Estimates from a network trained on simulations for known or invented materials

With ML-DFT-r2SCAN, we obtain for the point defect V_Ag (q = 0) in MgTl6Ag2Pd10F (Pm, no. 6) (at the Ag-rich extreme) a defect formation energy of 0.58 eV.
Calculations on the point defect V_O (q = 0) in Ba3Ti2O7 (Cmc21, no. 36) (at the O-rich extreme) with ML-DFT-r2SCAN yield a defect formation energy of 5.29 eV.